In0.1875Ga0.8125P/In0.375Ga0.625As0.25P0.75 heterojunction on GaAs(110) by ML-HSE06+SOC (remark: this method failed a lab check) -> valence-band edge of the first layer above that of the second layer -0.09 eV
InSe(0001) [P-6m2]/cubic Li2Te(111) heterointerface by ML-r2SCAN+rVV10 with HSE06 band edges -> valence-band edge of the film above that of the substrate -0.96 eV